Estimated by a model fitted to DFT

Compound  Symmetry  System  Theory  Migration barrier [eV]
4H-silicon carbide  -  Crᵢ diffusion, triply positive  ML-HSE06  2.89
polar orthorhombic hafnium oxide  -  migration of the P_O–V_O pair, triply positive  surrogate r2SCAN  1.68
bixbyite scandium oxide  -  Brᵢ diffusion, triply positive  ML-estimated r2SCAN  1.86
diamond-cubic carbon  -  migration of the Ca_C–V_C pair, doubly positive  ML-r2SCAN  8.43
θ-alumina  -  migration of the Fe_Al–V_Al pair, doubly negative  estimated r2SCAN  2.68
GaP  F-43m  Lu migration by the vacancy mechanism, zinc-blende, on Ga's site, paired with a vacancy of Ga, charge -3  ML-predicted HSE06  2.33
Ge (germanium)  -  vacancy-mediated vanadium diffusion on the germanium sublattice, doubly negative  surrogate r2SCAN  1.1
ZnS  F-43m  Te migration by the vacancy mechanism, zinc-blende, on S's site, paired with a vacancy of S, charge +2  estimated r2SCAN  2.06
LaAlO3  R-3c  W migration by the interstitial mechanism, rhombohedral, charge 0  estimated r2SCAN  1.55
CaF2  Fm-3m  Au migration by the interstitial mechanism, fluorite-type, charge +3  surrogate r2SCAN  2.31
CdTe (cadmium telluride)  -  Ruᵢ diffusion, triply positive  ML-r2SCAN  0.97
orthorhombic yttrium fluoride  -  Snᵢ diffusion, doubly positive  ML-predicted r2SCAN  1.45
rutile tin dioxide  -  Wᵢ diffusion, doubly positive  ML-r2SCAN  1.45
bulk 2H-tungsten disulfide  -  Gaᵢ diffusion, singly negative  ML-estimated r2SCAN  1.18
Pt (platinum)  -  migration of the Zn_Pt–V_Pt pair  ML-predicted r2SCAN  1.25
Al  Fm-3m  Ca migration by the vacancy mechanism, fcc, on Al's site, paired with a vacancy of Al  ML-r2SCAN  1.18
wurtzite beryllium oxide  -  Cᵢ diffusion, net charge +4  surrogate HSE06  2.65
ordered zinc-blende In₀.₅Ga₀.₅As  -  Hᵢ diffusion, singly negative  ML-r2SCAN  0.84
fluorite-type nickel disilicide  -  migration of the Ga_Si–V_Si pair  ML-predicted r2SCAN  1.72
tetragonal tin monoxide  -  Siᵢ diffusion, doubly positive  ML-estimated r2SCAN  1.03
GaAs (gallium arsenide)  -  Cᵢ diffusion, doubly positive  surrogate r2SCAN  0.96
cuprite cuprous oxide  -  Brᵢ diffusion, singly negative  ML-estimated r2SCAN  0.25
GaSb  F-43m  Ti migration by the vacancy mechanism, zinc-blende, on Ga's site, paired with a vacancy of Ga, charge 0  surrogate r2SCAN  1.65
Si (silicon)  -  Yᵢ diffusion, triply positive  ML-predicted HSE06  1.86
AlAs  F-43m  Ru migration by the interstitial mechanism, zinc-blende, charge 0  ML-r2SCAN  1.09
rhombohedral yttrium oxyfluoride  -  Reᵢ diffusion, net charge 0  surrogate r2SCAN  1.71
ZnO (zinc oxide)  -  Siᵢ diffusion, doubly positive  ML-estimated r2SCAN  1